Estimated by a model fitted to DFT

Within estimated r2SCAN, the 0 state of O substituting Te and migrating via a Te vacancy in CdTe (zinc-blende) is found to have a migration enthalpy of 1.69 eV.

Within ML-predicted r2SCAN, the Cu_Ag-V_Ag pair in Ag (Fm-3m) (fcc) is found to have an activation energy for migration of 0.61 eV.

Re_Ta + V_Ta complex in TaC (Fm-3m) (rock-salt) was studied in ML-predicted r2SCAN, where its migration barrier equals 4.94 eV.

As in interstitial configuration in the +5 charge state in InGaZnO4 (ordered crystalline) was studied in surrogate r2SCAN, where its hopping barrier for long-range diffusion equals 1.93 eV.

Sr on the Al site paired with a Al vacancy [-4] in Al2O3 (θ-phase) was studied in ML-estimated r2SCAN, where its migration barrier equals 2.97 eV.

W substituting Si and migrating via a Si vacancy in NiSi (orthorhombic) was studied in ML-predicted r2SCAN, where its migration barrier equals 1.81 eV.

Within ML-predicted r2SCAN, B on interstitial sites carrying total charge +1 in WSe2 (bulk 2H) is found to have a long-range migration barrier of 1.13 eV.

The interstitial P atom [0] in SiC (P63mc) (4H) was studied in ML-r2SCAN, where its kinetic barrier to long-range diffusion equals 1.43 eV.

Within surrogate HSE06, vanadium hopping between interstitial positions in rhombohedral LaAlO<sub>3</sub> (R-3c) (rhombohedral, neutral charge state) is found to have a migration barrier of 1.62 eV.

Within ML-predicted r2SCAN, the C_P–V_P complex with charge 0 in InP (zinc-blende) is found to have a migration barrier of 2.12 eV.

Within estimated HSE06, Zr_Zn bound to a nearest-neighbour Zn vacancy [0] in zinc-blende ZnS is found to have a migration barrier of 1.72 eV.

Within estimated HSE06, Be(i) carrying total charge +2 in AlAs (F-43m) (zinc-blende) is found to have a migration barrier of 0.5 eV.

Within ML-predicted r2SCAN, the interstitial Pt atom with charge +2 in β-Si3N4 is found to have an activation energy for migration of 0.68 eV.

Pt_int [+4] in rhombohedral LiTaO3 was studied in ML-predicted HSE06, where its activation energy for migration equals 3.3 eV.

Within surrogate r2SCAN, O migration by the vacancy mechanism in TiSi2 (Fddd) (C54, on Si's site, paired with a vacancy of Si) is found to have a migration barrier of 1.02 eV.

Within estimated r2SCAN, I_int(-1) in YF3 (Pnma) (orthorhombic) is found to have a long-range migration barrier of 0.89 eV.